Within ML-r²SCAN, RbCsCO<sub>2</sub> in Cm is found to have a cohesive energy of 4.43 eV/atom. ZrI<sub>4</sub> in C2/c was studied in ML-r2SCAN+rVV10, where its cohesive energy equals 3.40 eV/atom.